Q: What does ML-r2SCAN+rVV10 give for Ca2TiSnO6 (P63/mcm)?
A: The cohesive energy is 5.90 eV/atom.

Task: estimate the ML-r2SCAN+rVV10 result for Nb2BiO3F7 (P2/m).
Answer: cohesive energy 5.38 eV/atom

Task: estimate the ML-DFT (r2SCAN) result for Hg6ZnF12 (R-3).
Answer: cohesive energy 2.46 eV/atom

Q: What does ML-DFT (r2SCAN) give for CoRuAs6 (C2/m)?
A: The cohesive energy is 3.82 eV/atom.

Q: What does ML-DFT (r2SCAN) give for Mn4Ru5In (P4/mmm)?
A: The cohesive energy is 4.74 eV/atom.

Task: estimate the ML-DFT (r2SCAN) result for Ca3IrSi3 (Cmcm).
Answer: cohesive energy 4.62 eV/atom

Task: estimate the ML-DFT (r2SCAN) result for Ti2MnPt9 (P4/mmm).
Answer: cohesive energy 6.15 eV/atom

Task: estimate the ML-r2SCAN+rVV10 result for Zn6As2Se3 (I-4m2).
Answer: cohesive energy 2.71 eV/atom

Q: What does ML-DFT (r2SCAN) give for Hf20Si3Ge5Au2 (R3m)?
A: The cohesive energy is 6.23 eV/atom.

Task: estimate the ML-r2SCAN+rVV10 result for Rb16Sn7CSe8O16 (Cm).
Answer: cohesive energy 3.88 eV/atom

Task: estimate the ML-DFT (r2SCAN) result for Sc2MnPd9O18 (P4/nmm).
Answer: cohesive energy 4.56 eV/atom

Task: estimate the ML-DFT (r2SCAN) result for Ba2TiSn2 (C2/m).
Answer: cohesive energy 3.63 eV/atom